ML-r²SCAN predicts that the Ca-Ga compound Ca<sub>3</sub>Ga<sub>5</sub> in Cmcm, #63 has a ρλ product along the best axis of 22.4 ×10⁻¹⁶ Ω m².
ML-r²SCAN gives CaPd4Au3 in I4/mmm a ρλ product along the best axis of 16.1 ×10⁻¹⁶ Ω m².
ML-r²SCAN predicts that Ba9SrDyMg2Pd in Cm has a ρλ product along the best axis of 54.8 ×10⁻¹⁶ Ω m².
ML-r²SCAN gives the Cu-Co compound CuCo<sub>6</sub> in Cmcm, #63 a ρλ product along the best axis of 6.9 ×10⁻¹⁶ Ω m².
ML-r2SCAN+rVV10 gives the Pu-In-Bi compound Pu<sub>5</sub>In<sub>2</sub>Bi<sub>2</sub> in Cmce, #64 a ρλ product along the best axis of 40.5 ×10⁻¹⁶ Ω m².
ML-r²SCAN gives Co6InP4 in P-6m2 a ρλ product along the best axis of 24.3 ×10⁻¹⁶ Ω m².
ML-r²SCAN gives Y5Al2GaPtRh6 in Cmc21 a ρλ product along the best axis of 16.1 ×10⁻¹⁶ Ω m².
ML-r²SCAN gives the Ni-Cu-Au compound NiCu<sub>8</sub>Au<sub>2</sub> in C2/m, #12 a ρλ product along the best axis of 8.7 ×10⁻¹⁶ Ω m².
ML-r²SCAN gives the Ni-Cu-Zn compound Ni<sub>5</sub>Cu<sub>2</sub>Zn<sub>2</sub> in P-1, #2 a ρλ product along the best axis of 8.8 ×10⁻¹⁶ Ω m².
ML-r²SCAN gives Ca<sub>3</sub>Ni<sub>2</sub>Ge<sub>7</sub> (calcium nickel germanide) in Cmmm, #65 a ρλ product along the best axis of 10.8 ×10⁻¹⁶ Ω m².
ML-r²SCAN gives Ta<sub>5</sub>P<sub>3</sub> (tantalum phosphide) in I4/mcm, #140 a ρλ product along the best axis of 15.5 ×10⁻¹⁶ Ω m².
ML-r2SCAN+rVV10 predicts that Pt<sub>2</sub>RhTe<sub>6</sub> (platinum rhodium telluride) in P-31m, #162 has a ρλ product along the best axis of 23.6 ×10⁻¹⁶ Ω m².
ML-r²SCAN gives the Ba-Ga-Ni compound BaGa<sub>2</sub>Ni in Cmcm, #63 a ρλ product along the best axis of 13.4 ×10⁻¹⁶ Ω m².
ML-r²SCAN gives Nb<sub>6</sub>TcAgGePd<sub>6</sub> in P2/m, #10 a ρλ product along the best axis of 9.6 ×10⁻¹⁶ Ω m².
ML-r²SCAN gives In<sub>3</sub>Fe<sub>3</sub>Ni<sub>4</sub>SnRh in Pc, #7 a ρλ product along the best axis of 12.3 ×10⁻¹⁶ Ω m².
ML-r²SCAN gives the Ru-Ir compound Ru<sub>3</sub>Ir in Pmmn, #59 a ρλ product along the best axis of 5.13 ×10⁻¹⁶ Ω m².
ML-r²SCAN predicts that the Ag-Ga-Sn compound Ag<sub>5</sub>GaSn in C2/c, #15 has a ρλ product along the best axis of 13.1 ×10⁻¹⁶ Ω m².
ML-r2SCAN+U gives Sr3Fe2RuO9 in P4/mmm a ρλ product along the best axis of 43.1 ×10⁻¹⁶ Ω m².
ML-r²SCAN gives ZrTe<sub>3</sub>Ga<sub>2</sub> in P-3m1, #164 a ρλ product along the best axis of 98 ×10⁻¹⁶ Ω m².
ML-r²SCAN gives RhCo<sub>2</sub>Si (rhodium cobalt silicide) in P4/mmm, #123 a ρλ product along the best axis of 9.7 ×10⁻¹⁶ Ω m².
ML-r²SCAN gives the Ac-Mg-Ga compound Ac<sub>2</sub>Mg<sub>12</sub>Ga<sub>7</sub> in P-3, #147 a ρλ product along the best axis of 15.6 ×10⁻¹⁶ Ω m².
ML-r²SCAN predicts that Cu<sub>4</sub>Te<sub>2</sub>SeS in I-42m, #121 has a ρλ product along the best axis of 12.3 ×10⁻¹⁶ Ω m².
ML-r²SCAN gives the Ta-Mn-In compound Ta<sub>3</sub>MnIn<sub>4</sub> in Pmmm, #47 a ρλ product along the best axis of 15.6 ×10⁻¹⁶ Ω m².
ML-r2SCAN+rVV10 gives WNb<sub>2</sub>Se<sub>2</sub>S<sub>4</sub> in P3m1, #156 a ρλ product along the best axis of 40.2 ×10⁻¹⁶ Ω m².
ML-r²SCAN predicts that the Fe-Rh-Ir compound Fe<sub>2</sub>Rh<sub>5</sub>Ir<sub>5</sub> in P-1, #2 has a ρλ product along the best axis of 11.0 ×10⁻¹⁶ Ω m².
ML-r²SCAN gives PtLa<sub>2</sub>RuC<sub>4</sub> (platinum lanthanum ruthenium carbide) in C2/m, #12 a ρλ product along the best axis of 27.0 ×10⁻¹⁶ Ω m².
ML-r²SCAN predicts that the Ba-Y-Ni compound BaY<sub>3</sub>Ni<sub>8</sub> in R3m, #160 has a ρλ product along the best axis of 18.1 ×10⁻¹⁶ Ω m².
ML-r²SCAN predicts that La<sub>3</sub>HfO (lanthanum hafnium oxide) in R-3m, #166 has a ρλ product along the best axis of 16.1 ×10⁻¹⁶ Ω m².
ML-r²SCAN gives the Hf-Ni-Pb compound HfNiPb in Pnma, #62 a ρλ product along the best axis of 18.0 ×10⁻¹⁶ Ω m².
ML-r2SCAN+rVV10 predicts that In4Te2S in R-3m has a ρλ product along the best axis of 31.8 ×10⁻¹⁶ Ω m².
ML-r²SCAN gives Ca<sub>4</sub>Cu<sub>3</sub>O (calcium copper oxide) in P6/m, #175 a ρλ product along the best axis of 15.8 ×10⁻¹⁶ Ω m².
ML-r²SCAN gives Ba3InGe3 in C2/m a ρλ product along the best axis of 77 ×10⁻¹⁶ Ω m².